Surrogate-model predictions for known or invented materials (not first-principles results).

ML-r2SCAN meta-GGA predicts that Fe17Tb2N2 (space group C2/m) (remark: 4f moments left out) has a magnetic energy difference ΔE = E_other − EFM (lowest-energy other order) of 62 meV per magnetic atom.

ML-r2SCAN meta-GGA predicts that Co2CaAsP (space group I4mm) has a magnetic energy difference ΔE = E_other − EFM (lowest-energy other order) of 10 meV per magnetic atom.